Rough figures, taken from calculations and perturbed at random.

If you need the electron barrier from the substrate into the film for rhombohedral LiRhO2(0001) on top of rhombohedral CsICl2(01-12), approximate r²SCAN+rVV10 with HSE06 band edges gives about 1.4 eV.
For reference, the approximate PBE0 pair binding energy for (Sc(Zr)-Ta(Zr))[2+] from Sc(Zr)[1+] + Ta(Zr)[1+] (isolated defects minus complex) for the Ta–Sc complex (Ta(Zr)–Sc(Zr)) in monoclinic zirconium(IV) oxide (P21/c, monoclinic) (remark: the host may rearrange around Sc_Zr(+1)) is 0.4 eV.
In the case of the vacancy–P complex (v(Ge)–P(Ge)) in α-quartz germanium(IV) oxide (remark: the host may rearrange around P_Ge–v_Ge(0); P_Ge–v_Ge can rearrange into a lower defect; v_Ge can rearrange into a lower defect), the pair binding energy for neutral defects (isolated defects minus complex) from approximate hybrid DFT (HSE06) is 4.00 eV.
The table lists the approximate hybrid DFT (HSE06) pair binding energy for neutral defects (isolated defects minus complex) for the Zr–Sn complex (Zr(Si)–Sn(Si)) in α-quartz silicon(IV) oxide (P3221, trigonal) as about -0.2 eV.
Approximate hybrid DFT (HSE06) | Al on Ga's site next to Hf on In's site in InGaZnO4 (P2/m, an ordered alloy) | pair binding energy for neutral defects (isolated defects minus complex) | 0.56 eV
